Machine-learning estimates for known or invented materials:

triclinic AgGa(SeO<sub>4</sub>)<sub>2</sub> in No. 1 by ML-DFT-HSE06 → predicted band-gap energy 3.25 eV